Output of a DFT surrogate for known or invented materials (not simulated directly):

Ga₄Zn₁₀MgBa₄ (#36), zinc–gallium anti-site defect pair, charge: 0 | ML-r²SCAN | antisite pair formation energy (nearby sites) -0.1 eV
Cu₂Rb₂TeS (#59), copper–tellurium anti-site defect pair, charge: 0 | ML-r2SCAN+rVV10 | antisite pair formation energy (nearby sites) 2.9 eV
SrCuZn (P63/mmc), Zn and Cu on each other's sites, charge: 0 | ML-r²SCAN | antisite pair formation energy (nearby sites) 0.1 eV
K4CuP2S8 (P-1), P and S on each other's sites, charge: 0 | ML-r2SCAN+rVV10 | antisite pair formation energy (nearby sites) 2.8 eV
Al₅KS₈ (#12), aluminum–potassium anti-site defect pair, charge: 0 | ML-r2SCAN+rVV10 | antisite pair formation energy (nearby sites) 3.8 eV
WNb₁₄Ta (#65), tungsten–tantalum anti-site defect pair, charge: 0 | ML-r²SCAN | antisite pair formation energy (nearby sites) -0.2 eV
Al₆Ba₃Sb₅ (#59), aluminum–antimony anti-site defect pair, charge: 0 | ML-r²SCAN | antisite pair formation energy (nearby sites) 1.0 eV
Zn₂Au₄Dy₃ (#62), zinc–gold anti-site defect pair, charge: 0 | ML-r²SCAN | antisite pair formation energy (nearby sites) 0.4 eV